{"formula": "Si(111) covered by PdBi2, with segregated Te", "xc": "ML-r2SCAN with HSE06 band edges", "remark": "this method failed a lab check", "electron barrier [eV]": 0.47}
{"formula": "InGaP2(001) covered by ZrRh3", "xc": "ML-r2SCAN with HSE06 band edges", "remark": "this method failed a lab check", "electron barrier [eV]": 0.76}
{"formula": "6H-SiC(0001) covered by V5Si3", "xc": "ML-r2SCAN with HSE06 band edges", "remark": "this method failed a lab check", "electron barrier [eV]": 1.00}
{"formula": "Cd2SeTe(110) covered by CrP2", "xc": "ML-r2SCAN with HSE06 band edges", "remark": "this method failed a lab check", "electron barrier [eV]": 0.06}
{"formula": "diamond(100) covered by TiCr2", "xc": "ML-r2SCAN with HSE06 band edges", "remark": "this method failed a lab check", "electron barrier [eV]": 3.84}
{"formula": "GaAs(100) covered by MgEr", "xc": "ML-r2SCAN with HSE06 band edges", "remark": "this method failed a lab check; 4f levels left out", "electron barrier [eV]": 0.27}
{"formula": "AlGaN2(0001) covered by LaCo5", "xc": "ML-r2SCAN with HSE06 band edges", "remark": "this method failed a lab check", "electron barrier [eV]": 1.28}
{"formula": "InGaAs2(001) covered by Gd5Si3", "xc": "ML-r2SCAN with HSE06 band edges", "remark": "this method failed a lab check; 4f levels left out", "electron barrier [eV]": -0.31}
{"formula": "Ta2Co on Si(001)", "xc": "ML-r2SCAN with HSE06 band edges", "remark": "this method failed a lab check", "electron barrier [eV]": 0.50}
{"formula": "AlN(000-1) covered by V3Ge", "xc": "ML-r2SCAN with HSE06 band edges", "remark": "this method failed a lab check", "electron barrier [eV]": 2.33}
{"formula": "Ge(111) covered by Ti2Pd", "xc": "ML-r2SCAN with HSE06 band edges", "remark": "this method failed a lab check", "electron barrier [eV]": 0.47}
{"formula": "InAlAs2(001) covered by PdGa", "xc": "ML-r2SCAN with HSE06 band edges", "remark": "this method failed a lab check", "electron barrier [eV]": 0.65}